Estimated by a model fitted to DFT

- α-Al2O3, extra, interstitial O atom beside an Al vacancy: ML-predicted HSE06 (remark: shallow levels aren't counted) ε(+3/+2) referenced to the valence band edge 0.22 eV